Estimates for ideal, clean interfaces

NbIr3(111) on top of TmAu(111) by ML-estimated r2SCAN+rVV10 => interface separation energy 3.6 J/m2
niobium ditelluride (20-1) on top of zirconium disulfide (0001) by ML-estimated r2SCAN+rVV10 (remark: this method failed a lab check: work of separation) => interface separation energy 0.3 J/m2
P63/mmc C(0001) on P63/mcm Y5Ge3(10-10) by ML-estimated r2SCAN+rVV10 => interface separation energy 1 J/m2
YRh2(100) on top of strontium cyanamide (01-12) by ML-estimated r2SCAN+rVV10 (remark: this method failed a lab check: work of separation) => interface separation energy 1.3 J/m2